# A fitted model's guesses (not calculations)

ML-r2SCAN run on glassy Si₀.₇₆B₀.₂₄O₀.₂₇N₁.₀₇ (remark: a learned potential made the glass) finished: static dielectric constant = 7.18
ML-r2SCAN with HSE06 band edges run on Ca₇Hf(BO₃)₆ in R-3, no. 148, oxygen self-interstitial (Oᵢ), Δμ at the growth limit of lowest defect ΔHf (remark: further charges may be stable) finished: ΔHf (EF = E_VBM + Eg/2) = 0.95 eV
ML-r2SCAN+rVV10 with HSE06 band edges run on yttrium orthosilicate (001)–gallium(010) interface finished: n-type Schottky barrier height = 3.02 eV
ML-r2SCAN+rVV10 run on KSmS₂ in R-3m, no. 166 finished: bulk elastic modulus = 47.1 GPa
ML-r2SCAN+rVV10 with HSE06 band edges run on molybdenum(100)/1L-MoSSe (S side down) junction (remark: this method failed a lab check) finished: n-type Schottky barrier height = 0.71 eV
ML-r2SCAN run on PdSe2 in Pnnm finished: shear modulus μ = 24.1 GPa
ML-r2SCAN with HSE06 band edges run on Ca₃SiO in Imma, no. 74, lanthanum at the calcium position (La(Ca)) (remark: further charges may be stable) finished: trap level Et − Ev (+1/0) = 0.57 eV
ML-r2SCAN+rVV10 run on amorphous Y86Ta14 oxide (remark: a learned potential made the glass) finished: density = 5.71 g/cm^3
ML-r2SCAN+rVV10 run on NaAg₂TaSe₄ in P-42m, no. 111 finished: electron band mass = 1.29 m_0
ML-r2SCAN with HSE06's shift run on amorphous Sb14Ge6Se53Te27 (remark: a learned potential made the glass; this method failed a lab check) finished: estimated Tauc gap = 0.96 eV
ML-r2SCAN+rVV10 run on Hg₂GeTe₄ in I-4, no. 82, (310) facet finished: E_surf = 0.42 J/m²
ML-r2SCAN+U run on Ba₃Mg₃ScV₂Ni₆O₂₄ in I4mm, no. 107 finished: bulk elastic modulus = 135 GPa